InRu on amorphous Al2O3 with 7 O/nm² between them was studied in ML-r2SCAN (remark: a learned potential made the glass), where its unrelaxed work of separation equals 2.03 J/m².